Estimated by a model fitted to DFT

Task: estimate the ML-HSE06 result for the Al_Hf–Cuᵢ center in hafnium zirconate (HfZrO₄) in Pc (an ordered alloy).
Answer: binding energy (positive if they attract) (between neutral defects) 4.84 eV

Q: What does ML-estimated HSE06 give for the Bi_Si–Liᵢ center in diamond cubic elemental silicon in Fd-3m?
A: The binding energy (positive if they attract) (Fermi level at the conduction band's bottom) is 0.18 eV.

Task: estimate the surrogate HSE06 result for the Na_Si–Kᵢ center in 3C-carborundum (remark: shallow levels aren't counted).
Answer: transition level above valence band (0/-1) 0.84 eV

Q: What does surrogate HSE06 give for the Si_Al–Sn_Al center in wurtzite aluminium nitride?
A: The binding energy (positive if they attract) (Fermi level at mid-gap) is -0.5 eV.

Q: What does surrogate HSE06 give for the Sc_Hf–Se_O center in monoclinic hafnium(IV) oxide in P2₁/c (remark: shallow levels aren't counted)?
A: The transition level above valence band (+5/+3) is 0.99 eV.

Q: What does ML-HSE06 give for Ni on B's site next to S on N's site in BN in F-43m?
A: The binding energy (positive if they attract) (Ni_B(0) + S_N(+1) → Ni_B–S_N(+1)) is 0.41 eV.

Q: What does ML-estimated HSE06 give for the As_O–Si_Al center in α-aluminum(III) oxide in R-3c?
A: The binding energy (positive if they attract) (As_O(+1) + Si_Al(+1) → As_O–Si_Al(+2)) is 0.11 eV.

Q: What does estimated HSE06 give for the Te_O–Hᵢ center in B1 magnesium monoxide (remark: shallow levels aren't counted)?
A: The transition level below conduction band (+3/+2) is 5.63 eV.

Task: estimate the estimated HSE06 result for the Fᵢ–Nᵢ center in hexagonal lanthanum sesquioxide in P-3m1 (remark: shallow levels aren't counted).
Answer: transition level above valence band (+1/0) 2.1 eV

Task: estimate the estimated HSE06 result for the Coᵢ–Liᵢ center in calcium difluoride (CaF₂) in Fm-3m (remark: shallow levels aren't counted).
Answer: transition level above valence band (+2/+1) 6.51 eV

Q: What does ML-HSE06 give for the Mg_Ga–W_Ga center in wurtzite gallium mononitride in P6₃mc?
A: The binding energy (positive if they attract) (Mg_Ga(-1) + W_Ga(+3) → Mg_Ga–W_Ga(+2)) is 1.36 eV.

Task: estimate the ML-predicted HSE06 result for C on O's site next to Cd on Zr's site in monoclinic ZrO2 in P21/c.
Answer: binding energy (positive if they attract) (C_O(0) + Cd_Zr(-2) → C_O–Cd_Zr(-2)) 0.66 eV

Q: What does estimated HSE06 give for Te migration by the interstitial mechanism in InGaZnO4 in P2/m (ordered crystalline, charge +2)?
A: The migration barrier is 1.15 eV.

Q: What does ML-estimated HSE06 give for the C_O–Ga_O center in monoclinic gallium sesquioxide (remark: shallow levels aren't counted)?
A: The transition level above valence band (+3/+1) is 2.28 eV.

Task: estimate the estimated HSE06 result for Cl on O's site next to Zr on In's site in bixbyite In2O3 in Ia-3.
Answer: binding energy (positive if they attract) (between neutral defects) -0.59 eV

Task: estimate the ML-predicted r2SCAN result for migration of the ruthenium interstitial in rutile titanium(IV) oxide (singly positive).
Answer: migration barrier 1.39 eV

Task: estimate the estimated HSE06 result for Se on O's site next to interstitial Cu in α-quartz SiO2 in P3221.
Answer: binding energy (positive if they attract) (Fermi level at the conduction band's bottom) 0.83 eV

Task: estimate the estimated HSE06 result for the As_Si–Y_Zr center in zirconium(IV) silicate (ZrSiO₄) in I4₁/amd.
Answer: binding energy (positive if they attract) (As_Si(+1) + Y_Zr(-1) → As_Si–Y_Zr(0)) 0.42 eV

Task: estimate the ML-HSE06 result for migration of the zirconium interstitial in diamond-cubic carbon (singly positive).
Answer: migration barrier 2.46 eV

Task: estimate the estimated HSE06 result for Ga on Zn's site next to interstitial Fe in wurtzite ZnO in P63mc.
Answer: binding energy (positive if they attract) (Ga_Zn(+1) + Fe_i(+1) → Ga_Zn–Fe_i(+2)) -0.6 eV

Q: What does surrogate HSE06 give for the Li_Zn–Sr_Zn center in zinc-blende ZnS?
A: The binding energy (positive if they attract) (Fermi level at the valence band's top) is 0.24 eV.

Task: estimate the surrogate HSE06 result for interstitial Li next to interstitial O in β-Si3N4 in P63/m.
Answer: binding energy (positive if they attract) (Fermi level at the valence band's top) 0.5 eV

Q: What does ML-estimated HSE06 give for the I_Ge–Zn_Ge center in diamond-cubic germanium in Fd-3m?
A: The binding energy (positive if they attract) (between neutral defects) is 2.86 eV.

Task: estimate the ML-r2SCAN result for Nb migration by the interstitial mechanism in SrTiO3 in I4/mcm (tetragonal, charge +5).
Answer: migration barrier 3.14 eV

Task: estimate the ML-r2SCAN result for migration of the hafnium interstitial in zinc-blende gallium monophosphide (net charge +4).
Answer: migration barrier 1.97 eV